# Properties predicted by machine learning for possibly hypothetical materials (not first-principles results)

## rhombohedral Sb2Te3(0001) deposited on zinc-blende ZnPo(100), fit 2
ML-r2SCAN+rVV10 with HSE06 band edges results
valence offset (film less substrate): -0.6 eV

## Lu3Nb3WO15 [P1], O vacancy
ML-HSE06 results
remark: further charges may be stable
transition level above valence band (0/-1): 4.3 eV

## CuAl2Bi2 [R-3m]
ML-r2SCAN+rVV10 results
energy of formation: 0.1 eV/atom

## monoclinic TbMnS3F(11-1) [C2/m, monoclinic]
ML-r²SCAN results
surface energy: 0.5 J/m2

## tetragonal ordered Hg0.2Zn0.8Se [I-4m2, tetragonal], zinc vacancy migration, ion charge: 2, path: the easiest
ML-HSE06 on a learned potential's paths results
migration barrier: 1.2 eV

## InAs0.875Sb0.125–In0.8125Al0.1875As heterointerface, coherently strained to (001)-oriented InP
ML-HSE06 with spin–orbit coupling results
remark: this method failed a lab check
electron barrier from the first layer into the second: 0.3 eV

## PbI2 monolayer/VSe2
ML-r2SCAN+rVV10 with HSE06 band edges results
remark: this method failed a lab check
electron barrier: 1.0 eV

## tetragonal Sr3Mn2O7 [I4/mmm, tetragonal]
ML-r2SCAN+U results
hole mass: 2.4 m_e

## tetragonal ordered Cd0.8Zn0.2Se [I-4, tetragonal]
ML-r2SCAN+rVV10 results
mean electron mass: 0.11 m_e

## NbNi3/α-Ga2O3(0001) interface
ML-r2SCAN with HSE06 band edges results
remark: this method failed a lab check
electron barrier: 0.7 eV

## orthorhombic ScPdRu(011) [Cmcm, orthorhombic]
ML-r²SCAN results
surface energy: 1.9 J/m2

## a-In0.7Zn0.16Sn0.1Ge0.04O1.49
ML-r2SCAN+rVV10 results
remark: a learned potential made the glass
formation energy: -1.7 eV/atom

## a-Ge0.17Si0.18Se0.65
ML-r2SCAN with HSE06's shift results
remark: a learned potential made the glass; this method failed a lab check
predicted Tauc gap: 1.8 eV

## rhombohedral Zn5Co12Sb5Ir8 [R3m, rhombohedral]
ML-r2SCAN, quasi-harmonic to first order results
mean linear thermal expansion at 300 K by r2SCAN: 10 10⁻⁶/K

## hexagonal ZrIrP [P-62m, hexagonal]
ML-PBEsol with spin–orbit coupling results
phonon-limited resistivity at 300 K: 101 μΩ cm

## monoclinic RbBe2Cl5 [C2, monoclinic]
ML-HSE06 results
predicted band gap: 7.3 eV